CsPbBSe3 in P213; ML-r2SCAN+rVV10 (remark: without LO-TO splitting); highest zone-center phonon frequency: 729 cm-1
Li3CuO2 in P21/c; ML-r²SCAN (remark: without LO-TO splitting); highest zone-center phonon frequency: 690 cm-1